Surrogate-model predictions

ML-estimated HSE06 hybrid DFT gives a F dopant on an O site complexed with a Te dopant on an O site in monoclinic hafnia in P21/c, No. 14 an E_bind (energy released on pairing) for F_O^{+} + Te_O^{0} → (F_O-Te_O)^{+} of 0.46 eV.